Surrogate-model predictions for materials that may not exist (not calculations).

compound & space group & functional & remark & highest optical phonon frequency at Γ [cm-1] \\
\hline
Sr$_{2}$LaMoO$_{6}$ & C2/m, #12 & ML-r²SCAN+U & without LO-TO splitting & 757 \\
LaCs$_{2}$Ti$_{2}$NbO$_{9}$ & Fmmm, #69 & ML-r²SCANh & without LO-TO splitting & 884 \\